| compound | symmetry | theory | states at Fermi level with spin-orbit coupling [per eV per atom] |
|---|---|---|---|
| CuIr2RuSn4Sr2 | #8 | ML-r²SCAN | 0.514 |
| La5PdS4 | #71 | ML-r²SCAN+rVV10 | 0.623 |